Values estimated by a neural network for known or invented materials

crystal & space group & theory & compression modulus [GPa] \\
\hline
Ga4Se3 & Pnnm & ML-r2SCAN+rVV10 & 39.2 \\
AgCd2AlS4 & P-6m2 & ML-r²SCAN & 64 \\